InAlP (87.5% In)/Al$_{0.625}$Ga$_{0.375}$As$_{0.8125}$P$_{0.1875}$ interface on Ge(110) by ML-HSE06 with spin–orbit coupling (remark: this method failed a lab check) → VBO (In$_{0.875}$Al$_{0.125}$P − Al$_{0.625}$Ga$_{0.375}$As$_{0.8125}$P$_{0.1875}$) 0.1 eV
GaAsSb (56.25% Sb)/MgS$_{0.3125}$Se$_{0.5625}$Te$_{0.125}$ interface on In$_{0.375}$Ga$_{0.625}$As(001) by ML-HSE06 with spin–orbit coupling (remark: this method failed a lab check) → VBO (GaAs$_{0.4375}$Sb$_{0.5625}$ − MgS$_{0.3125}$Se$_{0.5625}$Te$_{0.125}$) 1.9 eV
GaAsP (12.5% P)/In$_{0.25}$Ga$_{0.75}$As$_{0.25}$Sb$_{0.75}$ interface on GaP$_{0.375}$Sb$_{0.625}$(001) by ML-HSE06 with spin–orbit coupling (remark: this method failed a lab check) → VBO (GaAs$_{0.875}$P$_{0.125}$ − In$_{0.25}$Ga$_{0.75}$As$_{0.25}$Sb$_{0.75}$) -0.6 eV
ZnS/Si0.21875Ge0.6875Sn0.09375 on AlP0.625Sb0.375(001) by ML-HSE06 with spin–orbit coupling (remark: this method failed a lab check) → VBO (ZnS − Si$_{0.21875}$Ge$_{0.6875}$Sn$_{0.09375}$) -1.7 eV
AlGaN (68.75% Al)/InAlN (12.5% In) interface on AlC(0001) by ML-HSE06 with spin–orbit coupling (remark: this method failed a lab check) → VBO (Al$_{0.6875}$Ga$_{0.3125}$N − In$_{0.125}$Al$_{0.875}$N) 0.0 eV
HgCdTe (68.75% Hg)/CdMgTe (62.5% Cd) interface on CdTe(110) by ML-HSE06 with spin–orbit coupling (remark: this method failed a lab check) → VBO (Hg$_{0.6875}$Cd$_{0.3125}$Te − Cd$_{0.625}$Mg$_{0.375}$Te) 0.6 eV
In$_{0.25}$Al$_{0.75}$As$_{0.625}$Sb$_{0.375}$/In$_{0.3125}$Al$_{0.6875}$As$_{0.5625}$Sb$_{0.4375}$ interface on InP(001) by ML-HSE06 with spin–orbit coupling (remark: this method failed a lab check) → VBO (In$_{0.25}$Al$_{0.75}$As$_{0.625}$Sb$_{0.375}$ − In$_{0.3125}$Al$_{0.6875}$As$_{0.5625}$Sb$_{0.4375}$) -0.1 eV
InPSb (18.75% Sb)/In$_{0.5625}$Ga$_{0.4375}$As$_{0.125}$P$_{0.5625}$Sb$_{0.3125}$ interface on InP(110) by ML-HSE06 with spin–orbit coupling (remark: this method failed a lab check) → VBO (InP$_{0.8125}$Sb$_{0.1875}$ − In$_{0.5625}$Ga$_{0.4375}$As$_{0.125}$P$_{0.5625}$Sb$_{0.3125}$) -0.1 eV
In0.6875Ga0.3125As/In0.125Ga0.875As on In0.125Al0.875As(001) by ML-HSE06 with spin–orbit coupling (remark: this method failed a lab check) → VBO (In$_{0.6875}$Ga$_{0.3125}$As − In$_{0.125}$Ga$_{0.875}$As) 0.2 eV
In$_{0.3125}$Ga$_{0.6875}$As$_{0.75}$Sb$_{0.25}$/In$_{0.4375}$Al$_{0.5625}$Sb$_{0.8125}$P$_{0.1875}$ interface on InP(001) by ML-HSE06 with spin–orbit coupling (remark: this method failed a lab check) → VBO (In$_{0.3125}$Ga$_{0.6875}$As$_{0.75}$Sb$_{0.25}$ − In$_{0.4375}$Al$_{0.5625}$Sb$_{0.8125}$P$_{0.1875}$) -0.2 eV
AlGaSb (18.75% Al)/InGaP (81.25% In) interface on InAs(110) by ML-HSE06 with spin–orbit coupling (remark: this method failed a lab check) → VBO (Al$_{0.1875}$Ga$_{0.8125}$Sb − In$_{0.8125}$Ga$_{0.1875}$P) 0.8 eV
In$_{0.125}$Al$_{0.5}$Ga$_{0.375}$As$_{0.25}$Sb$_{0.75}$/In$_{0.5625}$Al$_{0.4375}$As$_{0.6875}$Sb$_{0.3125}$ interface on AlSb(001) by ML-HSE06 with spin–orbit coupling (remark: this method failed a lab check) → VBO (In$_{0.125}$Al$_{0.5}$Ga$_{0.375}$As$_{0.25}$Sb$_{0.75}$ − In$_{0.5625}$Al$_{0.4375}$As$_{0.6875}$Sb$_{0.3125}$) 0.2 eV
In0.0625Al0.9375As0.25Sb0.75/GaSb on AlSb(001) by ML-HSE06 with spin–orbit coupling (remark: this method failed a lab check) → VBO (In$_{0.0625}$Al$_{0.9375}$As$_{0.25}$Sb$_{0.75}$ − GaSb) -0.5 eV
InGaP (50% In)/GaN$_{0.875}$Sb$_{0.125}$ interface on GaAs(001) by ML-HSE06 with spin–orbit coupling (remark: this method failed a lab check) → VBO (In$_{0.5}$Ga$_{0.5}$P − GaN$_{0.875}$Sb$_{0.125}$) 0.0 eV
MgSe/InP interface on GaAs(001) by ML-HSE06 with spin–orbit coupling (remark: this method failed a lab check) → VBO (MgSe − InP) -1.4 eV
In$_{0.25}$Ga$_{0.75}$As$_{0.8125}$P$_{0.1875}$/GaPSb (31.25% Sb) interface on InAs$_{0.4375}$P$_{0.5625}$(001) by ML-HSE06 with spin–orbit coupling (remark: this method failed a lab check) → VBO (In$_{0.25}$Ga$_{0.75}$As$_{0.8125}$P$_{0.1875}$ − GaP$_{0.6875}$Sb$_{0.3125}$) -0.2 eV
Si$_{0.25}$Ge$_{0.6875}$Sn$_{0.0625}$/SiGe (21.875% Ge) interface on Ge(001) by ML-HSE06 with spin–orbit coupling (remark: this method failed a lab check) → VBO (Si$_{0.25}$Ge$_{0.6875}$Sn$_{0.0625}$ − Si$_{0.78125}$Ge$_{0.21875}$) 0.3 eV
GaAs/Al$_{0.75}$Ga$_{0.25}$As$_{0.75}$P$_{0.25}$ interface on InP(001) by ML-HSE06 with spin–orbit coupling (remark: this method failed a lab check) → VBO (GaAs − Al$_{0.75}$Ga$_{0.25}$As$_{0.75}$P$_{0.25}$) 0.5 eV
GaAsSb (12.5% Sb)/GaAsSb (18.75% Sb) interface on In$_{0.25}$Ga$_{0.75}$As(001) by ML-HSE06 with spin–orbit coupling (remark: this method failed a lab check) → VBO (GaAs$_{0.875}$Sb$_{0.125}$ − GaAs$_{0.8125}$Sb$_{0.1875}$) 0.0 eV
ZnO/In$_{0.1875}$Al$_{0.625}$Ga$_{0.1875}$N interface on GaN(0001) by ML-HSE06 with spin–orbit coupling (remark: this method failed a lab check) → VBO (ZnO − In$_{0.1875}$Al$_{0.625}$Ga$_{0.1875}$N) 0.3 eV
In0.125Al0.875P0.6875Sb0.3125/Al0.625Ga0.375As0.625P0.375 on Si0.6875Ge0.3125(001) by ML-HSE06 with spin–orbit coupling (remark: this method failed a lab check) → VBO (In$_{0.125}$Al$_{0.875}$P$_{0.6875}$Sb$_{0.3125}$ − Al$_{0.625}$Ga$_{0.375}$As$_{0.625}$P$_{0.375}$) 0.5 eV
GaAs0.375P0.625/Hg0.1875Zn0.5Mg0.3125S on ZnS0.8125Te0.1875(001) by ML-HSE06 with spin–orbit coupling (remark: this method failed a lab check) → VBO (GaAs$_{0.375}$P$_{0.625}$ − Hg$_{0.1875}$Zn$_{0.5}$Mg$_{0.3125}$S) 1.3 eV
AlAs0.4375Sb0.5625/InAs on In0.277Al0.723As(110) by ML-HSE06 with spin–orbit coupling (remark: this method failed a lab check) → VBO (AlAs$_{0.4375}$Sb$_{0.5625}$ − InAs) -0.1 eV
GaAsP (31.25% P)/AlAs interface on GaSb(110) by ML-HSE06 with spin–orbit coupling (remark: this method failed a lab check) → VBO (GaAs$_{0.6875}$P$_{0.3125}$ − AlAs) 0.5 eV